MnFe6P6C2O32 (space group P-1), at 300 K
functional: ML-r2SCAN+U
lattice contribution to thermal conductivity in the isotopically pure limit: 2.5 W/(m·K)